# Learned estimates of DFT results for materials that may not exist

At the ML-r2SCAN meta-GGA level, Li₃GaSiO₅ [Pna2₁, no. 33] shows an E of 133 GPa.
According to ML-r2SCAN meta-GGA, Ca2Y6Cr5CoMo2O24 [P-1] has a maximum on-site magnetic moment of 2.43 μ_B.
According to ML-r2SCAN meta-GGA, RbAlAs2O7 [P-1] has a single-crystal elastic constant C44 of 39.6 GPa.
At the ML-r2SCAN meta-GGA level, CaAc₂ZrO₆ [P2₁/c, no. 14] shows a phonon free energy Fph(100 K) of 49.5 meV per atom.